# A fitted model's guesses for known or invented materials (not first-principles results)

ML-r2SCAN gives the La-Ni-Ga-Sn compound La2Ni4Ga3Sn (P-4m2) a volume-normalized absorption cross section of a small nanosphere in water (700–1350 nm) of 5.81 μm²/μm³. ML-r2SCAN predicts that the Ti-Co-Al compound TiCo2Al (I-4m2) has a volume-normalized absorption cross section of a small nanosphere in water (700–1350 nm) of 4.13 μm²/μm³. ML-r2SCAN gives MgIrAl2 (Cmcm) a volume-normalized absorption cross section of a small nanosphere in water (700–1350 nm) of 4.52 μm²/μm³. ML-r2SCAN predicts that the Zr-Ti-Cu-Pd compound Zr2TiCu3Pd (I4mm) has a volume-normalized absorption cross section of a small nanosphere in water (700–1350 nm) of 4.40 μm²/μm³. ML-r2SCAN gives the Ba-Nb-In-Ni compound Ba2NbInNi5 (I4/mmm) a volume-normalized absorption cross section of a small nanosphere in water (700–1350 nm) of 5.02 μm²/μm³. ML-r2SCAN predicts that the strontium niobium oxide Sr3Nb2O7 (I4/mmm) has a volume-normalized absorption cross section of a small nanosphere in water (700–1350 nm) of 25.7 μm²/μm³. ML-r2SCAN predicts that the europium ruthenium phosphide EuRu2P2 (I4/mmm) has a volume-normalized absorption cross section of a small nanosphere in water (700–1350 nm) of 7.32 μm²/μm³. ML-r2SCAN gives Zr5Ag2Bi (I4/mcm) a volume-normalized absorption cross section of a small nanosphere in water (700–1350 nm) of 5.94 μm²/μm³. ML-r2SCAN predicts that the Hf-Ta-Ga compound HfTaGa4 (Immm) has a volume-normalized absorption cross section of a small nanosphere in water (700–1350 nm) of 4.95 μm²/μm³. ML-r2SCAN gives the Zr-V-Fe-Al compound Zr4VFe6Al (P-3m1) a volume-normalized absorption cross section of a small nanosphere in water (700–1350 nm) of 4.00 μm²/μm³. ML-r2SCAN+rVV10 predicts that V3Pd2PtSe15 (Cmcm) has a volume-normalized absorption cross section of a small nanosphere in water (700–1350 nm) of 4.96 μm²/μm³. ML-r2SCAN predicts that Pd2PTe2 (P6_3/mmc) has a volume-normalized absorption cross section of a small nanosphere in water (700–1350 nm) of 3.21 μm²/μm³. ML-r2SCAN gives the barium copper silicide BaCu2Si2 (I4/mmm) a volume-normalized absorption cross section of a small nanosphere in water (700–1350 nm) of 10.4 μm²/μm³. ML-r2SCAN gives Mg3RhPd2In3 (P-62m) a volume-normalized absorption cross section of a small nanosphere in water (700–1350 nm) of 4.03 μm²/μm³. ML-r2SCAN gives the W-Os-Ga compound WOs4Ga5 (Amm2) a volume-normalized absorption cross section of a small nanosphere in water (700–1350 nm) of 5.49 μm²/μm³. ML-r2SCAN predicts that the Cr-Ni-Sn compound CrNi4Sn (P4/mmm) has a volume-normalized absorption cross section of a small nanosphere in water (700–1350 nm) of 4.20 μm²/μm³. ML-r2SCAN predicts that Sc4SbTa2S (P2/m) has a volume-normalized absorption cross section of a small nanosphere in water (700–1350 nm) of 5.74 μm²/μm³. ML-r2SCAN+rVV10 gives the bismuth selenide Bi10Se3 (R-3m) a volume-normalized absorption cross section of a small nanosphere in water (700–1350 nm) of 2.86 μm²/μm³. ML-r2SCAN gives the manganese nitride Mn3N (R-3c) a volume-normalized absorption cross section of a small nanosphere in water (700–1350 nm) of 5.70 μm²/μm³. ML-r2SCAN predicts that Cr2Pd3 (I4/mmm) has a volume-normalized absorption cross section of a small nanosphere in water (700–1350 nm) of 4.49 μm²/μm³. ML-r2SCAN gives the lanthanum platinum carbide La3PtC4 (R3) a volume-normalized absorption cross section of a small nanosphere in water (700–1350 nm) of 6.78 μm²/μm³. ML-r2SCAN gives the Ba-Al-Au-Sn compound BaAlAu2Sn2 (P-3m1) a volume-normalized absorption cross section of a small nanosphere in water (700–1350 nm) of 4.69 μm²/μm³. ML-r2SCAN gives Ca16Al3Zn3SnAu (I-4m2) a volume-normalized absorption cross section of a small nanosphere in water (700–1350 nm) of 5.73 μm²/μm³. ML-r2SCAN predicts that Nb4Co7Ge6 (Im-3m) has a volume-normalized absorption cross section of a small nanosphere in water (700–1350 nm) of 2.82 μm²/μm³.